Learned estimates of DFT results for possibly hypothetical materials:

We ran ML-r2SCAN+rVV10 on Ba₃SnTe [Pm3̄m, No. 221] and found that its states at the Fermi level is 0.083 per eV per atom. We ran ML-DFT-r2SCAN on YMg₃ZrB₂₅ [Cmce, No. 64] and found that its states at the Fermi level is 0.077 per eV per atom. When VPd₂Rh₆ [C2/m, No. 12] is calculated with ML-DFT-r2SCAN, the states at the Fermi level is 1.11 per eV per atom. We ran ML-DFT-r2SCAN on Mg6RhSr5 [Fmm2] and found that its states at the Fermi level is 0.75 per eV per atom. When FYSi₂ [Fm3̄m, No. 225] is calculated with ML-DFT-r2SCAN, the states at the Fermi level is 0.179 per eV per atom. We ran ML-DFT-r2SCAN on Zn₇In₆ [R3̄m, No. 166] and found that its states at the Fermi level is 0.336 per eV per atom. When BaAlSnPt₅ [Fm3̄m, No. 225] is calculated with ML-DFT-r2SCAN, the states at the Fermi level is 0.335 per eV per atom. When Zr₃Cu₄Sn₄ [I4̄2m, No. 121] is calculated with ML-DFT-r2SCAN, the states at the Fermi level is 0.0706 per eV per atom. We ran ML-r2SCAN+rVV10 on Bi₂Nb₃Se₆ [P6₃/mcm, No. 193] and found that its states at the Fermi level is 0.376 per eV per atom. We ran ML-DFT-r2SCAN on BaIrPdGa₂ [P4/nmm, No. 129] and found that its states at the Fermi level is 0.512 per eV per atom. When BiTi₂O₆ [P3̄1m, No. 162] is calculated with ML-r2SCAN+U, the states at the Fermi level is 0.224 per eV per atom. We ran ML-DFT-r2SCAN on Y₄In₃Rh₂ [C2/m, No. 12] and found that its states at the Fermi level is 0.541 per eV per atom. We ran ML-r2SCAN+rVV10 on Au₂Sb [I4/mmm, No. 139] and found that its states at the Fermi level is 0.332 per eV per atom. We ran ML-DFT-r2SCAN on Ti4Mn4FeIr [Cm] and found that its states at the Fermi level is 0.629 per eV per atom. We ran ML-DFT-r2SCAN on YV₂ [P6₃/mmc, No. 194] and found that its states at the Fermi level is 1.13 per eV per atom. We ran ML-DFT-r2SCAN on LaYCuNi3B2 [P6/mmm] and found that its states at the Fermi level is 0.560 per eV per atom.